formula; symmetry; case; method; result
LaNi4Sr8; I4/mmm; -; ML-DFT (r2SCAN); formation enthalpy 0.07 eV/atom
In2TiO5; Pnma; temperature: 300; ML-DFT (r2SCAN); average LTC at 300 K excluding isotope scattering, from r2SCAN Boltzmann transport calculations 5.4 W m⁻¹ K⁻¹
potassium in nickel at 500 K; -; -; ML-DFT (r2SCAN); Gibbs energy of GB segregation -2.02 eV
P42/mnm MgF2(100) on I41/a AgTcO4(001); -; -; ML-r2SCAN+rVV10 with HSE06 band edges; valence band discontinuity ΔE_v (positive if higher in MgF2) -2.94 eV